Neural-network predictions for materials that may not exist (not calculations).

## Cr3CoGe7 (R-3m)
ML-r2SCAN results
bulk modulus: 102 GPa

## SrPdCu (Imma), Sr_Pd + Pd_Sr antisite pair, charge: 0
ML-r2SCAN results
energy to exchange two nearby atoms: 2.38 eV

## Ba$_3$Ta$_4$C$_{12}$ (P1)
ML-r2SCAN results
formation energy: -0.22 eV per atom

## Ta2F (P-31m), F migration by the vacancy mechanism, path: the easiest
ML-r2SCAN on a learned potential's paths results
migration barrier: 1.51 eV

## MgSnO3 (R-3)
ML-r2SCAN, quasi-harmonic to first order results
mean linear thermal expansion at 300 K by r2SCAN: 7.4 10⁻⁶/K

## Ca2MoO5 (C2), at 300 K
ML-r2SCAN results
isotopically pure lattice thermal conductivity: 5.0 W/(m K)

## (NO2)AsF6 (C2/m)
ML-r2SCAN+rVV10 results
electron effective mass: 20.4 electron masses

## Ba$_2$Y(SiO$_3$)$_2$F$_3$ (Pbcn), S$_{F}$
ML-r2SCAN with HSE06 band edges results
remark: further charges may be stable
transition level above valence band (+1/0): 2.17 eV

## LiZn(111) [Fd-3m] on AlInAs$_2$(112) [P-4m2] [zincblende (110)]
ML-r2SCAN+rVV10 results
remark: this method failed a lab check
work of separation: 1.10 J/m²

## Pb$_2$Ti$_3$O$_8$ (C2/m), H$_{i}$
ML-HSE06 results
remark: further charges may be stable
transition level above valence band (0/-1): 2.72 eV

## amorphous In49Sn31Ga20 oxide
ML-r2SCAN+rVV10 results
remark: a learned potential made the glass
formation energy: -1.82 eV/atom

## TaPdPt$_2$ (021) (Pmmn)
ML-r2SCAN+rVV10 results
work function: 5.02 eV

## TiSi$_2$(010) [Cmcm] on an Y$_3$TaO$_7$(010) [C222$_1$] substrate, fit 2
ML-r2SCAN+rVV10 with HSE06 band edges results
remark: this method failed a lab check
electron barrier: 1.37 eV

## amorphous LaZrSiON (22.1 at.% La, 13.1 at.% Zr, 5.7 at.% Si, 36.1 at.% O and 23.1 at.% N)
ML-r2SCAN+rVV10 results
remark: a learned potential made the glass
formation energy: -2.80 eV/atom

## SnGe$_2$I$_6$ (R-3), V$_{I}$
ML-DD-RSH-CAM results
remark: further charges may be stable
transition level above valence band (+1/0): 1.65 eV

## Gd2O2(CN2) (P-3m1), at 300 K
ML-r2SCAN results
isotopically pure lattice thermal conductivity: 8.4 W/(m K)